Machine-learning estimates, not calculations

wurtzite AlN [P63mc], calcium–phosphorus defect pair (Ca_Al–P_N) by ML-HSE06 → binding energy for Ca_Al (q = +1) + P_N (q = +2) ⇌ (Ca_Al-P_N) (q = +3) (> 0 is attractive) 2.29 eV
alpha-Al2O3 [R-3c], Ca on Al's site next to interstitial F by ML-estimated HSE06 → binding energy for Ca_Al (q = 0) + F_i (q = 0) ⇌ (Ca_Al-F_i) (q = 0) (> 0 is attractive) 1.33 eV
wurtzite GaN [P63mc], F on N's site next to S on N's site by ML-predicted HSE06 → binding energy for F_N (q = 0) + S_N (q = +1) ⇌ (F_N-S_N) (q = +1) (> 0 is attractive) 0.69 eV
zinc-blende GaAs [F-43m], Ca on Ga's site next to Ga on As's site by ML-predicted HSE06 → binding energy for Ca_Ga (q = -1) + Ga_As (q = +1) ⇌ (Ca_Ga-Ga_As) (q = 0) (> 0 is attractive) 0.72 eV